ML estimates for known or invented materials (not first-principles results)

ML-DD-RSH-CAM run on Te2SeO7 (Pmn21), Mn on Te's site (remark: further charges may be stable) finished: transition level above valence band (+1/0) = 0.70 eV
ML-r²SCAN run on La2AgRhS5 (#6) (remark: without LO-TO splitting) finished: highest zone-center phonon = 350 cm-1